Surrogate-model predictions

wurtzite aluminum nitride, defect pair of a hafnium-for-aluminum substitution and a sodium-for-aluminum substitution (Hf_Al–Na_Al) by surrogate HSE (remark: shallow levels aren't counted) -> trap level E_t − E_v (+1/0) 0.8 eV